Output of a DFT surrogate (not first-principles results):

Ba<sub>4</sub>TiMnRh<sub>2</sub>O<sub>12</sub> [P-1] | ML-r²SCAN+U | first moment of the normalized phonon density of states: 301 cm-1
nickel copper oxide (NiCuO<sub>4</sub>) [Cmcm] | ML-r²SCAN+U | first moment of the normalized phonon density of states: 386 cm-1
strontium zinc cobalt nitride (SrZn<sub>4</sub>Co<sub>2</sub>N<sub>4</sub>) [P4/ncc] | ML-r²SCAN | first moment of the normalized phonon density of states: 285 cm-1
lithium oxide (Li<sub>2</sub>O) [Fm-3m] | ML-r²SCAN | first moment of the normalized phonon density of states: 437 cm-1